Within ML-r²SCAN+rVV10, K2Cu2UTe4 (C2/m) is found to have a ΔEf of -0.9 eV atom⁻¹.

the junction between GaAsSb (Sb content 37.5%) and GaAs, pseudomorphic on InP(001) was studied in ML-HSE06 + spin-orbit coupling (remark: this method failed a lab check), where its conduction band offset (second layer relative to the first layer) equals -0.1 eV.